Predictions of a model fitted to DFT for materials that may not exist

intermetallic Ba2Pd5Ga5 (space group Amm2, orthorhombic)
functional: ML-DFT (r2SCAN)
least unscreened plasma energy over polarisations: 2.66 eV